Estimated by a model fitted to DFT

monoclinic O2Zr, native oxygen interstitial next to a lanthanum-for-zirconium substitution
functional: estimated hybrid DFT (HSE06)
pairing energy (E_F at midgap, positive if bound): 0.24 eV

quartz (O2Si) (space group P3221), zinc-for-silicon substitution next to a boron-for-silicon substitution
functional: ML-hybrid DFT (HSE06)
pairing energy (neutral defects, positive if bound): 1.55 eV

Cu2O (space group Pn-3m), interstitial N next to interstitial Ni
functional: surrogate hybrid DFT (HSE06)
pairing energy (N(i)^× + Ni(i)^• -> (N(i)–Ni(i))^•, positive if bound): 1.06 eV

TeZn, missing zinc atom next to a missing zinc atom
functional: ML-predicted hybrid DFT (HSE06)
pairing energy (neutral defects, positive if bound): 0.98 eV

AsGa, boron-for-gallium substitution next to an aluminum-for-gallium substitution
functional: ML-predicted hybrid DFT (HSE06)
pairing energy (E_F at the CBM, positive if bound): -0.02 eV

GaP, nitrogen-for-phosphorus substitution next to a beryllium-for-gallium substitution
functional: ML-estimated hybrid DFT (HSE06)
pairing energy (Be(Ga)′ + N(P)^× -> (Be(Ga)–N(P))′, positive if bound): 0.06 eV

Ge, interstitial lithium next to a substitutional nitrogen dopant
functional: estimated hybrid DFT (HSE06)
pairing energy (neutral defects, positive if bound): 1.35 eV

monoclinic ordered Hf0.5Zr0.5O2 (space group Pc), interstitial potassium next to a magnesium-for-zirconium substitution, ordered alloy structure
functional: surrogate hybrid DFT (HSE06)
pairing energy (Mg(Zr)^× + K(i)^• -> (Mg(Zr)–K(i))^•, positive if bound): 0.74 eV